Estimates for ideal, clean interfaces

## film of Sn (100) on NdGa₂ (0001)
ML-r2SCAN+rVV10 results
work of separation: 2.06 J/m²

## TiAl (101) coating on BaO (110)
ML-r2SCAN+rVV10 results
remark: this method failed a lab check: a work of adhesion's change between two substrates
work of separation: 1.52 J/m²

## film of Ta₅Ge₃ (110) on W₅Si₃ (110)
ML-r2SCAN+rVV10 results
work of separation: 5.28 J/m²

## film of TiAl₃ (001) on RuAl (100)
ML-r2SCAN+rVV10 results
work of separation: 5.69 J/m²